Estimates for ideal, clean interfaces

At the ML-r2SCAN+rVV10 level, the Cu(001)–HfO2(001) (tetragonal zirconia type) interface (remark: this method failed a lab check: a work of adhesion's change between two substrates) shows a work of separation of 1 J/m².

According to ML-r2SCAN+rVV10, BaNbO3(110) on an Ag3PO4(110) substrate (remark: this method failed a lab check: work of separation) has a work of separation of 2.06 J/m².

According to ML-r2SCAN+rVV10, PtSn2(111) on a CaCd2As2(10-11) substrate (remark: this method failed a lab check: work of separation) has a work of separation of 0.77 J/m².

At the ML-r2SCAN+rVV10 level, the Ta(110)–α-MoB-structured WB(110) interface (remark: this method has passed no lab check, and failed one on pairs that react) shows a work of separation of 4.97 J/m².

At the ML-r2SCAN+rVV10 level, V3S(110) on a V(100) substrate shows a work of separation of 4.01 J/m².

At the ML-r2SCAN+rVV10 level, Ir2P(111) on a LiF(100) substrate (remark: this method failed a lab check: work of separation) shows a work of separation of 0.31 J/m².

At the ML-r2SCAN+rVV10 level, Mg3NF3(100) on a GaS(0001) substrate shows a work of separation of 0.42 J/m².

According to ML-r2SCAN+rVV10, P42/n Zr3Si(100) on P4/nmm Bi2OS2(001) (remark: this method failed a lab check: work of separation) has a work of separation of 2.95 J/m².